Machine-learning estimates, not calculations

{"formula": "RuO2(100)/NbO(100)", "xc": "surrogate r²SCAN+rVV10", "work of separation [J/m2]": 4.6}
{"formula": "IrGe4(10-11)/AuZn(100)", "xc": "surrogate r²SCAN+rVV10", "work of separation [J/m2]": 2.1}
{"formula": "PdHg(101)/Zr3Al3C5(0001)", "xc": "surrogate r²SCAN+rVV10", "work of separation [J/m2]": 2.8}
{"formula": "P63/mmc MnBi(10-10) on Cmcm NiB(010)", "xc": "surrogate r²SCAN+rVV10", "work of separation [J/m2]": 1.6}
{"formula": "Ir(100)/Ni3Sn4(100)", "xc": "surrogate r²SCAN+rVV10", "work of separation [J/m2]": 3.9}
{"formula": "Pb(100)/YGa2(0001)", "xc": "surrogate r²SCAN+rVV10", "work of separation [J/m2]": 1.9}
{"formula": "Lu2SiO5(10-1)/CrGeTe3(0001)", "xc": "surrogate r²SCAN+rVV10", "work of separation [J/m2]": 0.3}
{"formula": "α-cristobalite-structured SiO2(101) with a Ce(001) overlayer", "xc": "surrogate r²SCAN+rVV10", "remark": "this method failed a lab check: a work of adhesion's change between two substrates", "work of separation [J/m2]": 0.4}
{"formula": "P21/c Pd7Se2(001) on Pm-3m ScPd3(100)", "xc": "surrogate r²SCAN+rVV10", "work of separation [J/m2]": 3.4}
{"formula": "Ba2CaWO6(110)/Nb2Se9(001)", "xc": "surrogate r²SCAN+rVV10", "work of separation [J/m2]": 0.6}
{"formula": "AuSn(0001)/Ta2Ni(211)", "xc": "surrogate r²SCAN+rVV10", "work of separation [J/m2]": 3.5}
{"formula": "TiB2(10-12)/InP(110)", "xc": "surrogate r²SCAN+rVV10", "remark": "this method failed a lab check: work of separation", "work of separation [J/m2]": 2.2}